* Au9Pd13Sc6Zr2 (space group R-3m): ML-DFT-r2SCAN K_0 149 GPa
* Na9Li3Ta4Se16 (space group Pmmn): ML-DFT-HSE06 predicted energy band gap 2.77 eV
* C3NTi4 (space group I4/mmm): ML-DFT-r2SCAN K_0 272 GPa
* Ir(Pt) alloy at 500 K: ML-DFT-r2SCAN ΔG_seg at grain boundaries -0.33 eV
* Cd7CuHg8O16 (space group C2/m): ML-DFT-HSE06 predicted energy band gap 1.75 eV
* F24MgPu4Zn3 (space group Cc): ML-r²SCAN+rVV10 m_e* 38 mₑ
* Ga0.6875In0.3125As/AlSb0.25P0.75 heterojunction, strained to GaAs (001): ML-HSE06 with spin–orbit coupling (remark: this method failed a lab check) CBO (AlP0.75Sb0.25 − In0.3125Ga0.6875As) 0.16 eV
* Sc3O2S2 (space group R-3m), (0001) surface: ML-DFT-r2SCAN WF 3.92 eV
* Sn(100)/LaOF(100) interface, fit 4: ML-r²SCAN+rVV10 with HSE06 band edges (remark: this method failed a lab check) Schottky barrier height for electrons 2.80 eV
* amorphous Ta–Sn–O–N (30.1 at.% Ta, 2.6 at.% Sn, 41.1 at.% O and 26.2 at.% N): ML-r²SCAN+rVV10 (remark: a learned potential made the glass) mass density 8.57 g/cm3
* InPd2Te(310) surface (space group P4/mmm): ML-r²SCAN+rVV10 surface energy σ 0.65 J/m2
* Mg(0001)/LaYO3(100): ML-r²SCAN+rVV10 (remark: this method failed a lab check) W_sep 0.96 J/m2
* Ca6IrMg3O10 (space group C2/m): ML-DFT-HSE06 predicted energy band gap 1.86 eV
* B3In3Ru6Si2 (space group I4_1/amd), vacancy-mediated boron self-diffusion, path: the easiest: ML-r²SCAN on a learned potential's paths activation energy for migration 2.49 eV
* Cr3Si contact on AlGaAs2(001): ML-DFT-r2SCAN interface energy 2.13 J/m2
* amorphous FeZrSiB (atomic ratio Fe:Zr:Si:B = 61:14:18:7): ML-DFT-r2SCAN (remark: a learned potential made the glass) energy of formation from the elements -0.14 eV/atom